Wherever a method is named below, the value is a machine-learned estimate of what it would give, not a calculation or measurement. Some random noise has been added.

Estimated binding energy (neutral pair relative to its separate neutral parts, positive if bound) for substitutional Hf on the B site and the V_As defect side by side in BAs (ML-estimated HSE06): 4.13 eV.
For substitutional Cl on the Sb site immediately neighbouring the Ta interstitial in GaSb (F-43m), the binding energy (neutral pair relative to its separate neutral parts, positive if bound) expected from ML-estimated HSE06 is 1.54 eV.
Here the interfacial segregation energy for the Nb2Se/Si(001) heterointerface hosting a single Mg atom replacing Si (remark: an idealized interface) is given by ML-estimated r2SCAN as -2.93 eV.
The binding energy obtained with ML-estimated HSE06 for a complex of substitutional Nb on the Ge site and one S atom in an interstitial position at nearest-neighbour separation in Ge (Fd-3m) (remark: all defects neutral) is 1.6 eV.
In the ML-estimated HSE06 description of an interstitial Zn atom trapped by the vacancy-dopant cluster C4V in germanium (remark: all defects neutral), the stepwise interstitial binding energy is 4.17 eV.
The ML-estimated r2SCAN result for the solute segregation energy (energy with the dopant at its preferred interface site less that with it in the semiconductor) of the Fe_i defect at the interface of amorphous La0.9Ga0.1O1.5 on SiGe(001) (remark: an idealized interface; a learned potential made the glass) is about -0.1 eV.
Note on a layer of Ni(111) on a substrate of baddeleyite-type ZrO2(111) with 2.0e14 atoms/cm² of H sandwiched between them (remark: this method failed a lab check: a work of adhesion's change between two substrates): interfacial work of separation (both surfaces relaxed, impurity retained by the one that binds it more strongly) with ML-estimated r2SCAN+rVV10 is about 1.19 J/m2.
Turning to a dopant-vacancy complex of composition Mg2V in germanium after capturing the N interstitial, the ML-estimated HSE06 sequential binding energy (energy with which the preformed neutral cluster holds one further neutral interstitial) amounts to 4.1 eV.
The entry for Sn(100) on zircon-type ZrSiO4(101) with S impurities at 7.9e14 cm⁻² between them (remark: this method failed a lab check: a work of adhesion's change between two substrates) records the ML-estimated r2SCAN+rVV10 relaxed work of separation (impurity left on the energetically preferred surface) as 0.9 J/m².
